Estimated by a model fitted to DFT

compound & method & work of separation [J/m^2] \\
\hline
R-3m CsICl2(01-12) on P212121 BaSiO3(001) & ML-estimated r2SCAN+rVV10 & 0.29 \\